Calculated results with some random noise added

## monoclinic O2Zr, defect pair of a hydrogen interstitial and calcium substituting for zirconium
approximate HSE06 hybrid DFT results
remark: the host may rearrange around Ca_Zr(0)
E_bind for neutral defects (positive if bound): 3.78 eV

## wurtzite ZnO (space group P63mc), vacancy of O next to a vacancy of Zn
approximate HSE06 hybrid DFT results
E_bind for V_O•• + V_Zn′ -> (V_O–V_Zn)• (positive if bound): 1.9 eV

## cubic Y2O3 (space group Ia-3), vacancy of Y next to interstitial H
approximate HSE06 hybrid DFT results
remark: the host may rearrange around v_Y–H_i(+2); the host may rearrange around v_Y(+1)
E_bind for V_Y• + H_i• -> (V_Y–H_i)•• (positive if bound): 0.8 eV

## O2Si (space group P3_221, trigonal), hafnium diffusing interstitially, α-quartz, charge state +4
approximate r2SCAN meta-GGA results
remark: r2SCAN's barrier changed by +0.37 eV from the smaller supercell to the larger, so it may not be converged in the cell's size
Em along [0 0 1]: 1.62 eV

## rutile (O2Ti), defect pair of a hydrogen interstitial and aluminum substituting for titanium
approximate HSE06 hybrid DFT results
remark: sensitive to the host's soft mode
E_bind for EF at midgap (positive if bound): -0.1 eV

## beta-Ga2O3, defect pair of a hydrogen interstitial and the oxygen vacancy
approximate HSE06 hybrid DFT results
remark: the atom fills the vacancy
(+1/+3) charge transition level above the VBM: 1.95 eV

## α-Al2O3 (space group R-3c), C on O's site next to La on Al's site
approximate HSE06 hybrid DFT results
remark: C_O–La_Al(-2) has rearranged away from the named sites
(-2/-1) charge transition level above the VBM: 5.27 eV

## baddeleyite-type HfO2, defect pair of strontium substituting for hafnium and aluminum substituting for hafnium
approximate HSE06 hybrid DFT results
remark: the host may rearrange around Al_Hf–Sr_Hf(0); the host may rearrange around Al_Hf–Sr_Hf(-1)
(-1/0) charge transition level above the VBM: 0.63 eV

## 2H-S2W (space group P6_3/mmc, hexagonal), defect pair of the sulfur vacancy and niobium substituting for tungsten
approximate HSE06 hybrid DFT results
E_bind for EF at the CBM (positive if bound): -0.73 eV

## 4H-CSi (space group P6_3mc, hexagonal), defect pair of scandium substituting for silicon and phosphorus substituting for silicon
approximate HSE06 hybrid DFT results
E_bind for neutral defects (positive if bound): 2.84 eV

## diamond-cubic Ge (space group Fd-3m), vacancy of Ge next to interstitial Li
approximate HSE06 hybrid DFT results
remark: the atom fills the vacancy
(-1/0) charge transition level above the VBM: 0 eV

## HfZrO4 (hafnium zirconium oxide) (space group Pc, monoclinic), defect pair of the oxygen vacancy and yttrium substituting for hafnium, alloy in an ordered configuration
approximate HSE06 hybrid DFT results
(-3/-1) charge transition level above the VBM: 5.65 eV

## Ni (space group Fm-3m), Ga migration by the vacancy mechanism, fcc, on Ni's site, paired with a vacancy of Ni
approximate r2SCAN meta-GGA results
migration barrier in all three dimensions: 1.42 eV

## AlAs (aluminum arsenide), vacancy-mediated zinc diffusion on the aluminum sublattice, charge state -4
approximate HSE06 hybrid DFT results
remark: The guest and the vacancy have formal charges of one sign, so they may repel, and be kept together only by the definition
migration barrier in all three dimensions: 1.34 eV

## diamond cubic Si (space group Fd-3m), vacancy of Si next to a vacancy of Si
approximate HSE06 hybrid DFT results
E_bind for EF at the VBM (positive if bound): 2.23 eV

## AlN (aluminum nitride), defect pair of the aluminum vacancy and boron substituting for aluminum
approximate HSE06 hybrid DFT results
remark: B_Al–v_Al can rearrange into a lower defect; v_Al can rearrange into a lower defect
E_bind for B_Al× + V_Al× -> (B_Al–V_Al)× (positive if bound): 0.85 eV

## InGaAs2 (indium gallium arsenide) (space group P-4m2, tetragonal), boron diffusing interstitially, ordered zinc-blende, charge state +1
approximate HSE06 hybrid DFT results
energy barrier for migration within the (0 0 1) plane: 1.17 eV

## CdTe (cadmium telluride), vacancy-mediated copper diffusion on the cadmium sublattice, charge state -2, unpaired electrons: 1
approximate r2SCAN meta-GGA results
migration barrier in all three dimensions: 1.1 eV

## Cu, vacancy-mediated manganese diffusion on the copper sublattice
approximate r2SCAN meta-GGA results
migration barrier in all three dimensions: 1.07 eV

## bixbyite In2O3, defect pair of silicon substituting for indium and fluorine substituting for oxygen
approximate HSE06 hybrid DFT results
E_bind for EF at the CBM (positive if bound): -0.06 eV

## GaN (gallium nitride), defect pair of the gallium vacancy and sulfur substituting for nitrogen
approximate HSE06 hybrid DFT results
remark: S_N–v_Ga can rearrange into a lower defect
(-1/0) charge transition level above the VBM: 1.37 eV

## Ti (space group P6_3/mmc, hexagonal), hydrogen diffusing interstitially, hcp
approximate r2SCAN meta-GGA results
migration barrier in all three dimensions: 0.59 eV

## La2O3 (lanthanum oxide) (space group P-3m1, trigonal), manganese diffusing interstitially, hexagonal, charge state +3, unpaired electrons: 4
approximate HSE06 hybrid DFT results
remark: The lowest form's or the saddle's largest moves, in the smaller cell and then in HSE06, add up to over 0.8 Å, so HSE06's value is less sure
energy barrier for migration within the (0 0 1) plane: 1.23 eV

## ZrSiO4 (space group I41/amd), vacancy of Zr next to interstitial H
approximate HSE06 hybrid DFT results
remark: the host may rearrange around v_Zr–H_i(+2); a lower state of v_Zr–H_i(+2) may be missing; the host may rearrange around v_Zr(+1); a lower state of v_Zr(+1) may be missing
E_bind for V_Zr• + H_i• -> (V_Zr–H_i)•• (positive if bound): 1.69 eV

## cuprite (Cu2O), defect pair of a hydrogen interstitial and chlorine substituting for oxygen
approximate HSE06 hybrid DFT results
E_bind for Cl_O• + H_i× -> (Cl_O–H_i)• (positive if bound): 0.61 eV

## N2OSi2 (space group Cmc2_1, orthorhombic), antimony diffusing interstitially, orthorhombic, charge state +1
approximate HSE06 hybrid DFT results
Em along [0 0 1]: 1.09 eV

## BN (space group P63/mmc), La migration by the interstitial mechanism, hexagonal, charge +3
approximate r2SCAN meta-GGA results
energy barrier for migration within the (0 0 1) plane: 0.52 eV

## Nb, vacancy-mediated manganese diffusion on the niobium sublattice
approximate r2SCAN meta-GGA results
migration barrier in all three dimensions: 0.72 eV

## cubic diamond (C), divacancy (V2)
approximate HSE06 hybrid DFT results
E_bind for V_C′ + V_C× -> (V_C–V_C)′ (positive if bound): 3.83 eV

## argutite (GeO2), defect pair of silicon substituting for germanium and arsenic substituting for germanium
approximate HSE06 hybrid DFT results
E_bind for neutral defects (positive if bound): 0.27 eV

## GaAs (gallium arsenide), defect pair of a hydrogen interstitial and beryllium substituting for gallium
approximate HSE06 hybrid DFT results
E_bind for neutral defects (positive if bound): 2.52 eV

## AsB (space group F-43m, cubic), hydrogen diffusing interstitially, zinc-blende, charge state -1
approximate HSE06 hybrid DFT results
migration barrier in all three dimensions: 0.81 eV